# Properties predicted by machine learning for materials that may not exist (not calculations)

TiIr3 (110)/BeO (10-10) interface by ML-r²SCAN+rVV10 with HSE06 band edges (remark: this method failed a lab check) => electron barrier 5.10 eV
TiC (100)/RbF (100) interface by ML-r²SCAN+rVV10 with HSE06 band edges (remark: this method failed a lab check) => electron barrier 2.23 eV